{"formula": "CdRb2H4", "sg": "Pnma, no. 62", "case": "Cd interstitial (Cd_i)", "xc": "ML-HSE06", "remark": "further charges may be stable", "acceptor level (0/−) above Ev [eV]": 4.01}
{"formula": "La2PoO2", "sg": "I4/mmm, no. 139", "case": "Zn substitutional on La (Zn_La)", "xc": "ML-HSE06", "remark": "further charges may be stable", "acceptor level (0/−) above Ev [eV]": 0.00}
{"formula": "Ni3Cs2Te4", "sg": "P63/mmc, no. 194", "case": "Cs vacancy defect (Vac_Cs)", "xc": "ML-r²SCAN+rVV10 with HSE06 band edges", "remark": "further charges may be stable", "acceptor level (0/−) above Ev [eV]": 0.34}
{"formula": "tin dioxide (SnO2)", "sg": "Pbcn, no. 60", "case": "Al substitutional on Sn (Al_Sn)", "xc": "ML-DD-RSH-CAM", "remark": "further charges may be stable", "acceptor level (0/−) above Ev [eV]": 2.39}
{"formula": "scandium arsenate (ScAsO4)", "sg": "I41/amd, no. 141", "case": "S substitutional on As (S_As)", "xc": "ML-HSE06", "remark": "further charges may be stable", "acceptor level (0/−) above Ev [eV]": 4.78}
{"formula": "MgAl2O4", "sg": "Cmcm", "case": "Mg on Al's site", "xc": "ML-DD-RSH-CAM", "remark": "further charges may be stable", "acceptor level (0/−) above Ev [eV]": 1.99}
{"formula": "ordered InAs0.875P0.125", "sg": "F-43m, no. 216", "case": "Ga substitutional on In (Ga_In)", "xc": "ML-HSE06", "remark": "further charges may be stable", "acceptor level (0/−) above Ev [eV]": 1.10}
{"formula": "Nd4Na5Si4O16F", "sg": "I-4, no. 82", "case": "Mg substitutional on Nd (Mg_Nd)", "xc": "ML-DD-RSH-CAM", "remark": "further charges may be stable; 4f levels left out", "acceptor level (0/−) above Ev [eV]": 2.64}
{"formula": "Ag2MgGeTe4", "sg": "I-42m", "case": "Ag vacancy", "xc": "ML-HSE06", "remark": "further charges may be stable", "acceptor level (0/−) above Ev [eV]": 0.06}
{"formula": "Ag(O2)2F", "sg": "C2/m", "case": "interstitial F", "xc": "ML-HSE06", "remark": "further charges may be stable", "acceptor level (0/−) above Ev [eV]": 1.14}
{"formula": "RbBS3", "sg": "P21/c, no. 14", "case": "interstitial H (H_i)", "xc": "ML-r²SCAN with HSE06 band edges", "remark": "further charges may be stable", "acceptor level (0/−) above Ev [eV]": 1.27}
{"formula": "KCuF3", "sg": "P63/mmc", "case": "F vacancy", "xc": "ML-r²SCAN with HSE06 band edges", "remark": "further charges may be stable", "acceptor level (0/−) above Ev [eV]": 3.76}
{"formula": "BaZn2Si2O7", "sg": "Cmcm", "case": "Li on Zn's site", "xc": "ML-r²SCAN with HSE06 band edges", "remark": "further charges may be stable", "acceptor level (0/−) above Ev [eV]": 1.50}
{"formula": "Ge2ON2", "sg": "Cmc21, no. 36", "case": "vanadium substitutional on Ge", "xc": "ML-HSE06", "remark": "further charges may be stable", "acceptor level (0/−) above Ev [eV]": 3.51}
{"formula": "copper selenophosphate (Cu3PSe4)", "sg": "I-42m, no. 121", "case": "N substitutional on Se (N_Se)", "xc": "ML-r²SCAN with HSE06 band edges", "remark": "further charges may be stable", "acceptor level (0/−) above Ev [eV]": 0.01}
{"formula": "Ca3Ga2P4", "sg": "C2/c", "case": "Na on Ca's site", "xc": "ML-HSE06", "remark": "further charges may be stable", "acceptor level (0/−) above Ev [eV]": 0.00}